Compound & Method & Remark & per-atom formation energy [eV atom⁻¹] \\
\hline
amorphous tungsten-nickel (59 at.% W and 41 at.% Ni) & ML-r2SCAN meta-GGA & a learned potential made the glass & 0.3 \\
melt-quenched amorphous Ge24.7Si12.7O38.2N24.4 & ML-r2SCAN+rVV10 & a learned potential made the glass & -1.5 \\
amorphous Ge49Al29Mo22 oxide & ML-r2SCAN+rVV10 & a learned potential made the glass & -2.2 \\
melt-quenched amorphous potassium-antimony-selenium (24 at.% K, 5 at.% Sb and 71 at.% Se) & ML-r2SCAN+rVV10 & a learned potential made the glass & -0.3 \\
amorphous Si73Al20Zr7 oxide & ML-r2SCAN+rVV10 & a learned potential made the glass & -3.0 \\
melt-quenched amorphous arsenic-tellurium-selenium-sulfur (31 at.% As, 11 at.% Te, 35 at.% Se and 23 at.% S) & ML-r2SCAN+rVV10 & a learned potential made the glass & 0.0 \\
amorphous cobalt-hafnium-lutetium (76 at.% Co, 13 at.% Hf and 11 at.% Lu) & ML-r2SCAN meta-GGA & a learned potential made the glass & -0.1 \\
melt-quenched amorphous Ba28.8Zr14.2O57.1 & ML-r2SCAN+rVV10 & a learned potential made the glass & -3.3 \\
melt-quenched amorphous barium-germanium-silicon (42 at.% Ba, 43 at.% Ge and 15 at.% Si) & ML-r2SCAN+rVV10 & a learned potential made the glass & -0.5 \\
melt-quenched amorphous germanium-silicon-tellurium (24 at.% Ge, 28 at.% Si and 48 at.% Te) & ML-r2SCAN+rVV10 & a learned potential made the glass & 0.1 \\
melt-quenched amorphous hafnium-nitrogen (87 at.% Hf and 13 at.% N, density 2.519 g/cm³) & ML-r2SCAN+rVV10 & a learned potential made the glass & -0.2 \\
melt-quenched amorphous germanium-antimony-selenium (37 at.% Ge, 8 at.% Sb and 55 at.% Se) & ML-r2SCAN+rVV10 & a learned potential made the glass & -0.1 \\
melt-quenched amorphous Si27Ga7.6O65.4 & ML-r2SCAN+rVV10 & a learned potential made the glass & -2.7 \\
amorphous iron-niobium-boron (73 at.% Fe, 20 at.% Nb and 7 at.% B) & ML-r2SCAN meta-GGA & a learned potential made the glass & 0.1 \\
amorphous As44Se38Te18 & ML-r2SCAN+rVV10 & a learned potential made the glass & 0.0 \\
melt-quenched amorphous Zn35.6Sn7.3Ga2.7O54.3 & ML-r2SCAN+rVV10 & a learned potential made the glass & -1.6 \\